La3Rh3Te4 (space group I-43d), (110) surface by ML-r²SCAN => E<sub>vac</sub> − E<sub>F</sub> 3.65 eV
Os(0001)–WSi<sub>2</sub>(110) interface by ML-r2SCAN+rVV10 (remark: this method failed a lab check) => interfacial work of separation 5.27 J/m2
IrPt<sub>5</sub>Zn<sub>6</sub> (100) (space group P2/m, No. 10) by ML-r2SCAN+rVV10 => E<sub>vac</sub> − E<sub>F</sub> 4.77 eV
Ho2IrGe (space group Amm2) by ML-r²SCAN (remark: 4f levels left out) => predicted band gap 0.00 eV
Pt(111)–Al<sub>2</sub>SiO<sub>5</sub>(001) interface by ML-r2SCAN+rVV10 with HSE06 band edges => n-type SBH 4.39 eV
Zn3SeS2 (space group Cc), N on S's site by ML-HSE (remark: further charges may be stable) => (0/−1) defect level above the top of the valence band 0.15 eV
BaMg<sub>2</sub>F<sub>8</sub> (space group C2/m, No. 12) by ML-r²SCAN => average electron effective mass 8.4 mₑ
Sr<sub>2</sub>CaPt<sub>7</sub>Al<sub>2</sub> (space group R-3m, No. 166) by ML-r²SCAN => ΔE<sub>f</sub> -1.04 eV/atom
Pr3Au3Bi4 (space group I-43d), Au and Bi on each other's sites, charge: 0 by ML-r2SCAN+rVV10 => energy required to interchange two atoms on nearby lattice sites 3.15 eV
Ca5N2Te2 (space group C2/m) by ML-HSE => predicted band gap 2.10 eV
Tl<sub>2</sub>PbBr<sub>4</sub> (110) (space group Pbam, No. 55) by ML-r2SCAN+rVV10 => γ<sub>surf</sub> 0.23 J/m2
ZnTaN2 (space group Fd-3m) by ML-r²SCAN => Drude plasma frequency 4.14 eV